Estimated by a model fitted to DFT

With ML-predicted r2SCAN+rVV10, we obtain for a W2C(010) (Pbcn)/Hf2Ge(112) (I4/mcm) junction a W_sep of 5.32 J m⁻².
With ML-predicted r2SCAN+rVV10, we obtain for a LaCu2(0001) (P6/mmm)/Nb4AlC3(0001) (P6_3/mmc) junction a W_sep of 3.58 J m⁻².
With ML-predicted r2SCAN+rVV10, we obtain for the CoSi(001)–Al(001) interface (remark: this method has passed no lab check, and failed one on pairs that react) a W_sep of 2.84 J m⁻².
Calculations on an In(101) (I4/mmm)/SrCl2(111) (Fm-3m) junction with ML-predicted r2SCAN+rVV10 (remark: this method failed a lab check: work of separation) yield a W_sep of 0.21 J m⁻².
Calculations on a Ni3P(110) (I-4)/PrMg(110) (Pm-3m) junction with ML-predicted r2SCAN+rVV10 yield a W_sep of 2.74 J m⁻².
With ML-predicted r2SCAN+rVV10, we obtain for a ZnSiAs2(100) (I-42d)/Ga2AsP(001) (P-4m2) [zincblende (100)] junction a W_sep of 0.83 J m⁻².
Calculations on a NdMg2(111) (Fd-3m)/Ho(0001) (P6_3/mmc) junction with ML-predicted r2SCAN+rVV10 yield a W_sep of 2.42 J m⁻².
Calculations on a ScVO4(100) (I4_1/amd)/NiF2(110) (P4_2/mnm) junction with ML-predicted r2SCAN+rVV10 yield a W_sep of 1.05 J m⁻².
With ML-predicted r2SCAN+rVV10, we obtain for a TaN(100) (Fm-3m)/Bi2Te2Se(0001) (R-3m) junction (remark: this method failed a lab check: work of separation) a W_sep of 0.83 J m⁻².
With ML-predicted r2SCAN+rVV10, we obtain for the MgB-terminated MgB2(10−14)–Ta(110) interface (remark: this method has passed no lab check, and failed one on pairs that react) a W_sep of 3.4 J m⁻².
Calculations on a NbN(10-11) (P-6m2)/Ag3Sn(100) (Pmmn) junction with ML-predicted r2SCAN+rVV10 yield a W_sep of 2.72 J m⁻².
With ML-predicted r2SCAN+rVV10, we obtain for a KI(100) (Fm-3m)/Ge2As2Te5(0001) (P-3m1) junction a W_sep of 0.24 J m⁻².
Calculations on an Ag2F(10-10) (P-3m1)/HfN(100) (Fm-3m) junction with ML-predicted r2SCAN+rVV10 yield a W_sep of 2.74 J m⁻².
With ML-predicted r2SCAN+rVV10, we obtain for Pm-3m K3AuO(110) on Fd-3m C(110) a W_sep of 0.86 J m⁻².
Calculations on a VRh3(110) (Pm-3m)/MnF2(100) (P4_2/mnm) junction with ML-predicted r2SCAN+rVV10 (remark: this method failed a lab check: work of separation) yield a W_sep of 1.48 J m⁻².
Calculations on a Cu2ZnGeTe4(100) (I-4)/InN(11-20) (P6_3mc) junction with ML-predicted r2SCAN+rVV10 yield a W_sep of 1.04 J m⁻².